# Output of a DFT surrogate for real and hypothetical materials

crystal; functional; remark; W_sep [J m⁻²]
C-type Lu2O3(100) on top of rock-salt KF(100), coincidence cell 2; ML-r²SCAN+rVV10; this method failed a lab check; 1.04
Fm-3m Co(111) on R-3m KLaTe2(10-14); ML-r²SCAN+rVV10; this method failed a lab check; 1.30
Fm-3m Pt(100) on Fm-3m K2Se(111); ML-r²SCAN+rVV10; this method failed a lab check; 1.05
trigonal SrMg2Bi2(0001) on top of L12 NbRh3(100); ML-r²SCAN+rVV10; this method failed a lab check; 2.67
marcasite-type CuSe2(010) on top of trigonal BaSb2O6(10-11); ML-r²SCAN+rVV10; this method failed a lab check; 0.45
trigonal Ge2Sb2Te5(0001) on top of tetragonal RbAgO(100); ML-r²SCAN+rVV10; this method failed a lab check; 0.27
rhombohedral MoS2(0001) on top of tetragonal LaOF(100); ML-r²SCAN+rVV10; this method failed a lab check; 0.36
cubic Fe4N(100) on top of rhombohedral Pt3Te4(0001); ML-r²SCAN+rVV10; this method failed a lab check; 2.03
orthorhombic FeAl6(100) on top of α-CdP2(100); ML-r²SCAN+rVV10; this method failed a lab check; 1.26
tetragonal SmSF(001) on top of cubic ZnSe(110); ML-r²SCAN+rVV10; this method failed a lab check; 0.47
rhombohedral NaLuS2(10-14) on top of rhombohedral LaAlO3(01-12); ML-r²SCAN+rVV10; this method failed a lab check; 1.20
bcc Li(110) on top of TiO2(100) (P42/mnm); ML-r²SCAN+rVV10; this method failed a lab check; 1.91
half-Heusler YPtSb(110) on top of hexagonal CdS(0001)B, coincidence cell 2; ML-r²SCAN+rVV10; this method failed a lab check; 1.39
hexagonal InGaO3(11-20) on top of pyrite-type PdAs2(100); ML-r²SCAN+rVV10; this method failed a lab check; 1.16
orthorhombic YSi(010) on top of rhombohedral GeSb2Te4(0001); ML-r²SCAN+rVV10; this method failed a lab check; 1.16
cubic ZrO2(110) on top of tetragonal SmSF(001); ML-r²SCAN+rVV10; this method failed a lab check; 0.76
cubic NaCl(110) on top of trigonal SrSb2O6(10-11); ML-r²SCAN+rVV10; this method failed a lab check; 0.66
cubic Laves phase NdPt2(110) on top of TiO2(100) (P42/mnm); ML-r²SCAN+rVV10; this method failed a lab check; 1.79
kagome CoSn(0001) on top of rhombohedral Cs2O(0001); ML-r²SCAN+rVV10; this method failed a lab check; 0.53
rhombohedral Ni3Se2(01-12) on top of trigonal MgBr2(0001); ML-r²SCAN+rVV10; this method failed a lab check; 0.25
cubic GeTe(100) on top of orthorhombic W2C(010); ML-r²SCAN+rVV10; this method failed a lab check; 2.81
bcc Cs(110) on top of α-MoB(001); ML-r²SCAN+rVV10; this method failed a lab check; 0.88
cubic CuCl(110) on top of Tb2O2Se(01-11) (P-3m1), coincidence cell 2; ML-r²SCAN+rVV10; this method failed a lab check; 0.61
cubic KCl(110) on top of cubic CaS(100); ML-r²SCAN+rVV10; this method failed a lab check; 0.37